| Formula | Space group | Theory | Remark | Result |
|---|---|---|---|---|
| interface of BiGaO3 with La0.5Bi0.5Sc0.5In0.5O3 on SrTiO3(001) | - | an ML model of a dielectric-dependent hybrid + SOC | this method failed a lab check | band offset CBM(La0.5Bi0.5Sc0.5In0.5O3) − CBM(BiGaO3) 0.71 eV |
| Ti5Ge3/AlGaN2(0001) interface | - | ML-r2SCAN with HSE06 band edges | this method failed a lab check | n-type SBH 0.85 eV |
| interface of LaScO3 with YLuO3 on KTaO3(001) | - | an ML model of a dielectric-dependent hybrid + SOC | this method failed a lab check | band offset VBM(LaScO3) − VBM(YLuO3) -0.36 eV |
| HgZn4Be14S18 | C2 | ML-DFT-r2SCAN | - | electronic part of the relative permittivity (εel) 5.34 |